Surrogate-model predictions

Pm-3m ScAl3(111) on R-3m Sb2Te3(0001)
functional: ML-predicted r2SCAN+rVV10
remark: this method failed a lab check: work of separation
W_sep: 0.8 J m⁻²